AcSeF (P4/nmm) is characterized by an ML-estimated atomic volume of 20.9 Å³. Does anyone have the ML-estimated volume per atom of ThCo2B2 handy?
It's 13.62 Å³.